Machine-learning estimates, not calculations

crystal & method & remark & work of separation (WoS) [J/m²] \\
\hline
tetragonal GeO₂(100) with a hexagonal Co(10-10) overlayer & ML-predicted r2SCAN+rVV10 & this method failed a lab check: work of separation & 1.1 \\
SrBi₂Ta₂O₉(100) with a Ta₂GaC(0001) overlayer & ML-predicted r2SCAN+rVV10 & this method failed a lab check: work of separation & 4 \\
OsAl₂(001) with a LiGa(111) overlayer & ML-predicted r2SCAN+rVV10 & this method failed a lab check: work of separation & 1.5 \\
KNO₃(11-20) with a TiH₂(101) overlayer & ML-predicted r2SCAN+rVV10 & this method failed a lab check: work of separation & 0.9 \\
BaMoO₃(100) with a Pt₂B(0001) overlayer & ML-predicted r2SCAN+rVV10 & - & 1.9 \\
KPrO₂(10-14) with a Sb₂S₃(100) overlayer & ML-predicted r2SCAN+rVV10 & - & 0.4 \\
LaInO₃(100) with a Sn(100) overlayer & ML-predicted r2SCAN+rVV10 & this method failed a lab check: work of separation & 1 \\
C2/m Ni3Sn4(100) on Pnma NiGe(101) & ML-predicted r2SCAN+rVV10 & - & 3 \\